SrNb6Ni4Ru2O26 (R3m) by ML-r2SCAN+U and HSE06 -> low-frequency dielectric constant 29.7
Bi3Mg4Na (R-3m) by ML-r2SCAN and r2SCAN+rVV10 -> low-frequency dielectric constant 22.1
Dy2Mg7O30S8 (Imm2) by ML-r2SCANh -> low-frequency dielectric constant 7.8
AlLiMnO4 (Imma) by ML-r2SCAN+U and HSE06 -> low-frequency dielectric constant 10.0
CsF6Sb (R-3) by ML-r2SCAN -> low-frequency dielectric constant 4.80
BGd2O4Se2Y (P4mm) by ML-r2SCAN -> low-frequency dielectric constant 16.9
O20PbSn9 (Cmmm) by ML-r2SCAN+U, with HSE06's ε∞ -> low-frequency dielectric constant 11.9
F12Na4PaY (P1) by ML-r2SCAN and HSE06 -> low-frequency dielectric constant 8.3
Mg2NiO6Sb (P21/m) by ML-r2SCAN+U and HSE06 -> low-frequency dielectric constant 14.6
Sn(SeO3)2 (P21/c) by ML-r2SCAN -> low-frequency dielectric constant 8.3
Cs3F7Zr (P4/mbm) by ML-r2SCAN -> low-frequency dielectric constant 9.1
Sr6InCr(AsO3)6 (R-3) by ML-r2SCAN+U and HSE06 -> low-frequency dielectric constant 12.4
Er3O12Rh5 (Ia-3d) by ML-PBE0 -> low-frequency dielectric constant 14.2
CuMgO8Se2 (P21/c) by ML-r2SCAN and HSE06 -> low-frequency dielectric constant 6.53
AuBiCs2 (Fmm2) by ML-r2SCAN -> low-frequency dielectric constant 12.4
AlGaMgPo2Rb2Sn4 (P21) by ML-r2SCAN -> low-frequency dielectric constant 17.3
CaHfBr6 (P-31m) by ML-PBE0 -> low-frequency dielectric constant 6.19
ZnS2 (Pa-3) by ML-r2SCAN -> low-frequency dielectric constant 16.2
Tb2O3 (R-3c) by ML-r2SCAN -> low-frequency dielectric constant 15.3
CrLa2O6Zn (P4/nnc) by ML-r2SCAN+U and HSE06 -> low-frequency dielectric constant 43.8
F6LiNaPd (P42nm) by ML-r2SCAN -> low-frequency dielectric constant 5.35
BiSbSe3 (P2/m) by ML-r2SCAN and r2SCAN+rVV10 -> low-frequency dielectric constant 90
H2OSr2 (Ibam) by ML-HSEsol -> low-frequency dielectric constant 10.0
In2O3S21W6Y6 (C2/m) by ML-r2SCAN+U, with HSE06's ε∞ -> low-frequency dielectric constant 12.8
Ba2Zn3O5 (Cmmm) by ML-r2SCAN and HSE06 -> low-frequency dielectric constant 19.3
AlCl4Li (Pnma) by ML-r2SCAN -> low-frequency dielectric constant 5.58
BiCrGeO5 (P212121) by ML-r2SCAN+U and HSE06 -> low-frequency dielectric constant 17.8
Gd2S3 (C2/m) by ML-r2SCAN, with HSE06's ε∞ -> low-frequency dielectric constant 18.1
Ac3Mn8O20Y (Pbam) by ML-r2SCAN+U and HSE06 -> low-frequency dielectric constant 17.9
CsS3Ta (C2/m) by ML-r2SCAN -> low-frequency dielectric constant 20.0
MnHf(BO3)2 (R-3) by ML-r2SCAN+U and HSE06 -> low-frequency dielectric constant 12.3
HfGe3O8 (Pc) by ML-HSE06 -> low-frequency dielectric constant 15.7